AlZn electrode on a-HfO2 by ML-r2SCAN (remark: a learned potential made the glass; this method failed a lab check) -> Φ_m,eff 3.49 eV